| Compound | Space group | System | Method | Result |
|---|---|---|---|---|
| NiMoScP2 | I-4m2 | - | ML-DFT-r2SCAN | spin polarization of the density of states at the Fermi level 4 % |
| In(101)–PdCoO2(01−12) interface | - | - | ML-r2SCAN+rVV10 | interfacial separation 1.8 Å |
| GaAlCu2Se4 | I-4 | (101) slab, from the bulk band edges | ML-DFT-HSE06 | E_vac − E_CBM 3.9 eV |
| AlCoBi2O6 | R-3 | at 300 kelvin | ML-r2SCAN+U | phonon frequency below which 90% of the heat is carried 266 cm-1 |